Estimates, from a fitted model

# ML-estimated volume per atom [Å^3]; ML-estimated bulk modulus B [GPa]; ML-estimated shear modulus G [GPa]; ML-estimated Debye temperature [K]; ML-estimated linear expansion coefficient [10⁻⁶/K]
V2S1.71Se1.29O8 13.18, 36.8, 31.6, 385, 15
terbium gold silicide (TbAuSi) 20.1, 105, 51, 285, 12
samarium iridium sulfide (Sm₂Ir₂S₇) 18.85, 112, 53, 312, 10
MnCrC₁₀O₄F₅ 14.75, 17.6, 9.5, 274, 19
InSb6Se10 27.0, 37.3, 16.9, 184, 18
potassium barium oxide (K₆BaO₄) (P6₃mc, no. 186) 21.5, 35.2, 15.8, 272, 25
potassium hexachlorotechnetate (P2₁/c, no. 14) 26.6, 17.2, 8.3, 188, 33
TlB₃H₂S (P1̄, no. 2) 14.25, 20.5, 8.8, 195, 22